Machine-learning estimates, not calculations

- film of Hf5Si3(10-10) (P6_3/mcm) on MoS2(0001) (R3m): estimated r2SCAN+rVV10 (remark: this method failed a lab check: work of separation) work of separation W_sep 1.99 J m-2
- film of Al(111) (Fm-3m) on MgGeAs2(110) (I-42d): estimated r2SCAN+rVV10 (remark: this method failed a lab check: work of separation) work of separation W_sep 0.99 J m-2